* Ge7SnTe8 (R3m), Fe on the Te site (FeTe): ML-DFT-HSE06 (remark: further charges may be stable) acceptor ionization energy (-1/0) 0.07 eV
* Ge2O8PaRb3 (P-3m1), Cs on the Pa site (CsPa): ML-DD-RSH-CAM (remark: further charges may be stable) acceptor ionization energy (-1/0) 2.92 eV
* scandia (Ia-3), Al on the Sc site (AlSc): ML-r2SCAN with HSE06 band edges (remark: further charges may be stable) acceptor ionization energy (-1/0) 5.49 eV
* Ag2B4Cu3IrS10 (Aea2), Ag vacancy defect (VAg): ML-r2SCAN with HSE06 band edges (remark: further charges may be stable) acceptor ionization energy (-1/0) 0.14 eV
* olivine-type GeMg2S4, Li on the Mg site (LiMg): ML-r2SCAN with HSE06 band edges (remark: further charges may be stable) acceptor ionization energy (-1/0) 0.75 eV
* C10H6BrNO2 (P-1), Pm on the H site (PmH): ML-r2SCAN with HSE06 band edges (remark: further charges may be stable; 4f levels left out) acceptor ionization energy (-1/0) 2.67 eV
* SiSe2 (P21/c), As on Se's site: ML-DFT-HSE06 (remark: further charges may be stable) acceptor ionization energy (-1/0) 1.71 eV
* strontium orthotitanate (I4/mmm), Nb on the Ti site (NbTi): ML-r2SCAN with HSE06 band edges (remark: further charges may be stable) acceptor ionization energy (-1/0) 3.84 eV
* CaF6Ge (R-3m), F vacancy defect (VF): ML-DD-RSH-CAM (remark: further charges may be stable) acceptor ionization energy (-1/0) 9.03 eV
* Na3BP2 (P21/c), Ni on Na's site: ML-DFT-HSE06 (remark: further charges may be stable) acceptor ionization energy (-1/0) 1.98 eV
* K4SnTe4 (P-1), interstitial Te: ML-DFT-HSE06 (remark: further charges may be stable) acceptor ionization energy (-1/0) 1.71 eV
* Al11NO15 (P1), N vacancy defect (VN): ML-r2SCAN with HSE06 band edges (remark: further charges may be stable) acceptor ionization energy (-1/0) 5.82 eV
* AlPSeZn (R3m), O on the P site (OP): ML-r2SCAN with HSE06 band edges (remark: further charges may be stable) acceptor ionization energy (-1/0) 1.87 eV
* scandium aluminate (Pnma), Ge on the Al site (GeAl): ML-DD-RSH-CAM (remark: further charges may be stable) acceptor ionization energy (-1/0) 6.86 eV
* CaF5In (C2/c), Mg on the In site (MgIn): ML-r2SCAN with HSE06 band edges (remark: further charges may be stable) acceptor ionization energy (-1/0) 3.22 eV
* auric oxide (Fdd2), Cl on the O site (ClO): ML-DFT-HSE06 (remark: further charges may be stable) acceptor ionization energy (-1/0) 2.14 eV
* NbS3 (P-1), N on S's site: ML-r2SCAN+rVV10 with HSE06 band edges (remark: further charges may be stable) acceptor ionization energy (-1/0) 0.94 eV
* Nb3Sb2Te5 (I-43m), Ag on the Te site (AgTe): ML-r2SCAN with HSE06 band edges (remark: further charges may be stable) acceptor ionization energy (-1/0) 0.61 eV
* Y2Hf2O5Se2 (I4/mmm), Ca on Y's site: ML-r2SCAN with HSE06 band edges (remark: further charges may be stable) acceptor ionization energy (-1/0) 0.12 eV
* C17H19MnO2 (P-1), H vacancy: ML-DFT-HSE06 (remark: further charges may be stable) acceptor ionization energy (-1/0) 3.48 eV
* CuDy3GeSe7 (P63), N on the Se site (NSe): ML-r2SCAN with HSE06 band edges (remark: further charges may be stable; 4f levels left out) acceptor ionization energy (-1/0) 0.30 eV
* hafnon (hafnium silicate), Ti on the Hf site (TiHf): ML-r2SCAN with HSE06 band edges (remark: further charges may be stable) acceptor ionization energy (-1/0) 4.07 eV
* As2CaGa2 (P63/mmc), Si on the As site (SiAs): ML-r2SCAN+rVV10 with HSE06 band edges (remark: further charges may be stable) acceptor ionization energy (-1/0) 0.00 eV
* AuGe3Li3S8 (Cmmm), Cr on the Li site (CrLi): ML-DD-RSH-CAM (remark: further charges may be stable) acceptor ionization energy (-1/0) 3.03 eV
* La2O3 (Ia-3), Se on O's site: ML-DFT-HSE06 (remark: further charges may be stable) acceptor ionization energy (-1/0) 4.43 eV
* ZrNBr (R-3m), C on N's site: ML-r2SCAN+rVV10 with HSE06 band edges (remark: further charges may be stable) acceptor ionization energy (-1/0) 0.94 eV
* Bi6O12Se (R-3), N on the O site (NO): ML-DFT-HSE06 (remark: further charges may be stable) acceptor ionization energy (-1/0) 1.27 eV
* Cu2Al2Te3S (C2), Be on Al's site: ML-DFT-HSE06 (remark: further charges may be stable) acceptor ionization energy (-1/0) 0.04 eV
* BeMgO3Zn (P6322), antisite Zn on the O sublattice (ZnO): ML-DFT-HSE06 (remark: further charges may be stable) acceptor ionization energy (-1/0) 4.13 eV
* Cu2CdSnTeSe3 (Cm), N on Te's site: ML-DFT-HSE06 (remark: further charges may be stable) acceptor ionization energy (-1/0) 0.03 eV
* PRuS (P21/c), C on the S site (CS): ML-DFT-HSE06 (remark: further charges may be stable) acceptor ionization energy (-1/0) 0.56 eV
* BeCd2S4Si (I-42m), S vacancy defect (VS): ML-DFT-HSE06 (remark: further charges may be stable) acceptor ionization energy (-1/0) 1.64 eV